Estimates for ideal, clean interfaces

a TiSi₂(010) (Cmcm)/CaMoO₄(001) junction was studied in ML-r²SCAN+rVV10 (remark: this method failed a lab check: work of separation), where its interface separation energy equals 1.8 J/m².